Q: What does ML-r²SCAN+rVV10 give for Y6SiBi2 [P-62m]?
A: The RMS Fermi velocity is 2.4 ×10⁵ m/s.

Q: What does ML-r²SCAN+rVV10 give for Y2C3Sb [P21/c, #14]?
A: The RMS Fermi velocity is 4.7 ×10⁵ m/s.